{"compound": "Lu6TiAl4SiPd2", "space_group": "Cmcm", "method": "ML-DFT (r2SCAN)", "reflectance at the dip [%]": 47}